{"formula": "Sr2VO4F", "sg": "I41/amd", "xc": "ML-r2SCAN+U", "B_0 [GPa]": 79}
{"formula": "Zr3TlSb2As", "sg": "C2/m", "xc": "ML-DFT (r2SCAN)", "B_0 [GPa]": 79}
{"formula": "LiMg6Zn2AlTe9", "sg": "P21/c", "xc": "ML-r2SCAN+rVV10", "B_0 [GPa]": 35}
{"formula": "AgIn2Se3", "sg": "Imm2", "xc": "ML-r2SCAN+rVV10", "B_0 [GPa]": 47}
{"formula": "MnRh3In2", "sg": "P-3m1", "xc": "ML-DFT (r2SCAN)", "B_0 [GPa]": 175}
{"formula": "Zr5Nb2Zn3N5", "sg": "P2/m", "xc": "ML-DFT (r2SCAN)", "B_0 [GPa]": 181}
{"formula": "Mn5Cd2Si", "sg": "I4/mmm", "xc": "ML-DFT (r2SCAN)", "B_0 [GPa]": 83}
{"formula": "Sr3Nb2As4", "sg": "Pnma", "xc": "ML-DFT (r2SCAN)", "B_0 [GPa]": 54}
{"formula": "TbNiGe2", "sg": "Cmcm", "xc": "ML-DFT-PBEsol", "B_0 [GPa]": 115}
{"formula": "Bi2Sn2S5", "sg": "P21/m", "xc": "ML-DFT (r2SCAN)", "B_0 [GPa]": 24}
{"formula": "Mg9Zr2Ti6Zn12Ag6", "sg": "C2/m", "xc": "ML-DFT (r2SCAN)", "B_0 [GPa]": 86}
{"formula": "Mg3Ga8Al2Sn3P16", "sg": "P-42c", "xc": "ML-DFT (r2SCAN)", "B_0 [GPa]": 77}